Machine-learning estimates, not calculations

Formula, Functional, Remark, Work of separation [J/m²]
CsCl-type ThTe(110) on top of trigonal Nd2O2Se(01-11), ML-predicted r2SCAN+rVV10, this method failed a lab check: work of separation, 1.2
fcc Pd(111) on top of TiSi2(010) (Cmcm), ML-predicted r2SCAN+rVV10, -, 4.37
I4/mmm Pt2Si(101) on R-3m SrZrN2(10-14), ML-predicted r2SCAN+rVV10, this method failed a lab check: work of separation, 1.75
cubic CuI(110) on top of wurtz-stannite Cu2ZnSiS4(010), ML-predicted r2SCAN+rVV10, -, 0.46
orthorhombic LaYO3(110) on top of spinel ZnRh2O4(111), ML-predicted r2SCAN+rVV10, -, 2.43
Cu(111) deposited on ilmenite-structured ZnTiO3(10−14), ML-predicted r2SCAN+rVV10, this method failed a lab check: a work of adhesion's change between two substrates, 1.06
wurtz-kesterite Ag2ZnSiS4(010) on top of enargite-type Cu3PSe4(010), ML-predicted r2SCAN+rVV10, -, 0.75
tetragonal ZrO2(100) on top of monoclinic BiVO4(010), ML-predicted r2SCAN+rVV10, -, 1.43